Values estimated by a neural network for known or invented materials (not first-principles results)

At the ML-DFT-r2SCAN level, SrYAl (P2_13, no. 198) shows an elastic constant (C44) of 23.2 GPa. According to ML-DFT-r2SCAN, Nb3PtGe (P4mm) has an interband ε2 (3 eV) of 18.7.